| Compound | Space group | Functional | Remark | Result |
|---|---|---|---|---|
| K3Au3As2 | R-3m | ML-r2SCAN+rVV10 | - | B_0 29 GPa |
| NbSF | P63mc | ML-DD-RSH-CAM with spin-orbit coupling | - | estimated E_g 1.6 eV |
| Co(0001)/fluorite-structured SrF2(111) | - | ML-r2SCAN+rVV10 | this method failed a lab check | separation work 0.5 J m⁻² |
| OsZr/amorphous Al2O3 interface, with 4.5 interfacial O atoms per nm² | - | ML-DFT-r2SCAN | a learned potential made the glass | work of adhesion W_ad for rigid separation 3.1 J m⁻² |
| LaSb2Al3 | P42/mnm | ML-DFT-r2SCAN | - | modulus of elasticity in shear 26 GPa |
| VAuIr3 | P-1 | ML-DFT-r2SCAN | - | ω_p 3.3 eV |
| Y13.8Si13.1Al10.5O62.6 glass | - | an ML model of a learned potential | - | density ρ 3.6 g/cm³ |
| Sr2Fe2SiC | Immm | ML-DFT-r2SCAN | - | B_0 62 GPa |